| compound | method | remark | result |
|---|---|---|---|
| junction between β-Al1.5In0.25Ga0.25O3 and β-In0.25Al0.75GaO3 on β-Al0.5In0.5GaO3(001) | an ML model of a dielectric-dependent hybrid with spin–orbit coupling | this method failed a lab check | CBM of β-Al0.75In0.25GaO3 relative to β-Al1.5In0.25Ga0.25O3 -0.41 eV |
| junction between PbTiO3 and KNbO3 on LaAl0.5Ga0.5O3(001) | an ML model of a dielectric-dependent hybrid with spin–orbit coupling | this method failed a lab check | CBM of KNbO3 relative to PbTiO3 -0.59 eV |
| β-Al1.25In0.5Ga0.25O3/β-AlIn0.25Ga0.75O3 on β-Al1.25In0.5Ga0.25O3(001) | an ML model of a dielectric-dependent hybrid with spin–orbit coupling | this method failed a lab check | CBM of β-AlIn0.25Ga0.75O3 relative to β-Al1.25In0.5Ga0.25O3 0.08 eV |
| LaSc0.75In0.25O3/Ba0.5Ca0.5Sn0.75Ti0.25O3 on KTaO3(001) | an ML model of a dielectric-dependent hybrid with spin–orbit coupling | this method failed a lab check | CBM of Ba0.5Ca0.5Sn0.75Ti0.25O3 relative to LaSc0.75In0.25O3 -1.91 eV |
| β-Al0.75In0.25GaO3/β-Al0.25In0.5Ga1.25O3 on β-Fe1.25Sc0.25Ga0.5O3(010) | an ML model of a dielectric-dependent hybrid with spin–orbit coupling | this method failed a lab check | CBM of β-Al0.25In0.5Ga1.25O3 relative to β-Al0.75In0.25GaO3 -0.81 eV |
| junction between β-Al0.5In0.25Ga1.25O3 and β-Al1.25In0.25Ga0.5O3 on β-AlIn0.5Ga0.5O3(010) | an ML model of a dielectric-dependent hybrid with spin–orbit coupling | this method failed a lab check | CBM of β-Al1.25In0.25Ga0.5O3 relative to β-Al0.5In0.25Ga1.25O3 0.50 eV |
| junction between BiScO3 and YScO3 on La0.5Bi0.5AlO3(001) | an ML model of a dielectric-dependent hybrid with spin–orbit coupling | this method failed a lab check | CBM of YScO3 relative to BiScO3 2.32 eV |
| junction between BaTi0.25Zr0.75O3 and Ca0.5Pb0.5Hf0.5Ge0.5O3 on SrTiO3(001) | an ML model of a dielectric-dependent hybrid with spin–orbit coupling | this method failed a lab check | CBM of Ca0.5Pb0.5Hf0.5Ge0.5O3 relative to BaZr0.75Ti0.25O3 1.38 eV |
| junction between PbSn0.5Hf0.5O3 and KSb0.5Ta0.5O3 on SrHfO3(001) | an ML model of a dielectric-dependent hybrid with spin–orbit coupling | this method failed a lab check | CBM of KTa0.5Sb0.5O3 relative to PbHf0.5Sn0.5O3 0.00 eV |
| junction between β-Al1.25In0.25Ga0.5O3 and β-Ga0.75Al1.25O3 on β-Al1.25Ga0.75O3(010) | an ML model of a dielectric-dependent hybrid with spin–orbit coupling | this method failed a lab check | CBM of β-Al1.25Ga0.75O3 relative to β-Al1.25In0.25Ga0.5O3 0.67 eV |
| β-Al0.25In0.25Ga1.5O3/β-In0.25Ga1.75O3 on β-Al1.5In0.25Ga0.25O3(010) | an ML model of a dielectric-dependent hybrid with spin–orbit coupling | this method failed a lab check | CBM of β-In0.25Ga1.75O3 relative to β-Al0.25In0.25Ga1.5O3 -0.23 eV |
| PbTiO3/Ba0.5Ca0.5TiO3 on Ba0.5Ca0.5HfO3(001) | an ML model of a dielectric-dependent hybrid with spin–orbit coupling | this method failed a lab check | CBM of Ba0.5Ca0.5TiO3 relative to PbTiO3 0.07 eV |
| junction between Ba0.5Ca0.5Sn0.75Ti0.25O3 and KNbO3 on PrScO3(001) | an ML model of a dielectric-dependent hybrid with spin–orbit coupling | this method failed a lab check | CBM of KNbO3 relative to Ba0.5Ca0.5Sn0.75Ti0.25O3 -1.54 eV |
| junction between β-In0.5Al1.5O3 and β-Al0.75In0.5Ga0.75O3 on β-In0.25Ga1.75O3(−201) | an ML model of a dielectric-dependent hybrid with spin–orbit coupling | this method failed a lab check | CBM of β-Al0.75In0.5Ga0.75O3 relative to β-Al1.5In0.5O3 -0.75 eV |
| junction between β-In0.25Al0.75GaO3 and β-Ga0.5Al1.5O3 on β-Al0.75In0.5Ga0.75O3(−201) | an ML model of a dielectric-dependent hybrid with spin–orbit coupling | this method failed a lab check | CBM of β-Al1.5Ga0.5O3 relative to β-Al0.75In0.25GaO3 0.59 eV |
| junction between KTaO3 and PbSnO3 on KTaO3(001) | an ML model of a dielectric-dependent hybrid with spin–orbit coupling | this method failed a lab check | CBM of PbSnO3 relative to KTaO3 -0.01 eV |
| junction between Ag0.5K0.5TaO3 and Ag0.5Na0.5TaO3 on BaZr0.75Ti0.25O3(001) | an ML model of a dielectric-dependent hybrid with spin–orbit coupling | this method failed a lab check | CBM of Na0.5Ag0.5TaO3 relative to K0.5Ag0.5TaO3 0.14 eV |
| junction between SrZrO3 and KNbO3 on PbTiO3(001) | an ML model of a dielectric-dependent hybrid with spin–orbit coupling | this method failed a lab check | CBM of KNbO3 relative to SrZrO3 -2.60 eV |
| K0.5Na0.5TaO3/KTa0.25Nb0.75O3 on GdScO3(001) | an ML model of a dielectric-dependent hybrid with spin–orbit coupling | this method failed a lab check | CBM of KTa0.25Nb0.75O3 relative to K0.5Na0.5TaO3 -0.73 eV |
| junction between BaZrO3 and Ba0.5Ca0.5Sn0.75Ti0.25O3 on SrTiO3(001) | an ML model of a dielectric-dependent hybrid with spin–orbit coupling | this method failed a lab check | CBM of Ba0.5Ca0.5Sn0.75Ti0.25O3 relative to BaZrO3 -0.17 eV |
| junction between Y0.5La0.5GaO3 and Pb0.5Ca0.5SnO3 on LaScO3(001) | an ML model of a dielectric-dependent hybrid with spin–orbit coupling | this method failed a lab check | CBM of Ca0.5Pb0.5SnO3 relative to La0.5Y0.5GaO3 -1.49 eV |
| junction between SrSnO3 and KNb0.25Ta0.75O3 on BaSnO3(001) | an ML model of a dielectric-dependent hybrid with spin–orbit coupling | this method failed a lab check | CBM of KTa0.75Nb0.25O3 relative to SrSnO3 -0.18 eV |
| β-Al0.25In0.5Ga1.25O3/β-Al1.5In0.5O3 on β-Ga2O3(−201) | an ML model of a dielectric-dependent hybrid with spin–orbit coupling | this method failed a lab check | CBM of β-Al1.5In0.5O3 relative to β-Al0.25In0.5Ga1.25O3 1.04 eV |
| junction between β-Ga1.75In0.25O3 and β-In0.5Al0.5GaO3 on β-Al0.25In0.25Ga1.5O3(010) | an ML model of a dielectric-dependent hybrid with spin–orbit coupling | this method failed a lab check | CBM of β-Al0.5In0.5GaO3 relative to β-In0.25Ga1.75O3 0.14 eV |
| KNbO3/BiLuO3 on LaScO3(001) | an ML model of a dielectric-dependent hybrid with spin–orbit coupling | this method failed a lab check | CBM of BiLuO3 relative to KNbO3 1.64 eV |
| junction between BaTi0.25Hf0.75O3 and PbTi0.75Sn0.25O3 on PrScO3(001) | an ML model of a dielectric-dependent hybrid with spin–orbit coupling | this method failed a lab check | CBM of PbSn0.25Ti0.75O3 relative to BaHf0.75Ti0.25O3 -0.91 eV |
| junction between AgNbO3 and SrSn0.25Hf0.75O3 on LaAl0.75Ga0.25O3(001) | an ML model of a dielectric-dependent hybrid with spin–orbit coupling | this method failed a lab check | CBM of SrHf0.75Sn0.25O3 relative to AgNbO3 3.24 eV |
| junction between β-Ga0.75Al1.25O3 and β-Al0.5In0.25Ga1.25O3 on β-Ga2O3(001) | an ML model of a dielectric-dependent hybrid with spin–orbit coupling | this method failed a lab check | CBM of β-Al0.5In0.25Ga1.25O3 relative to β-Al1.25Ga0.75O3 -0.91 eV |
| junction between CaZrO3 and SrTi0.75Zr0.25O3 on SrTiO3(001) | an ML model of a dielectric-dependent hybrid with spin–orbit coupling | this method failed a lab check | CBM of SrZr0.25Ti0.75O3 relative to CaZrO3 -2.11 eV |
| junction between Pb0.5Ca0.5HfO3 and PbSn0.75Hf0.25O3 on LaInO3(001) | an ML model of a dielectric-dependent hybrid with spin–orbit coupling | this method failed a lab check | CBM of PbHf0.25Sn0.75O3 relative to Ca0.5Pb0.5HfO3 -1.41 eV |
| LaInO3/PbSnO3 on Sr0.5Pb0.5SnO3(001) | an ML model of a dielectric-dependent hybrid with spin–orbit coupling | this method failed a lab check | CBM of PbSnO3 relative to LaInO3 -1.41 eV |
| junction between BaSnO3 and BaSn0.75Zr0.25O3 on AgTaO3(001) | an ML model of a dielectric-dependent hybrid with spin–orbit coupling | this method failed a lab check | CBM of BaZr0.25Sn0.75O3 relative to BaSnO3 1.63 eV |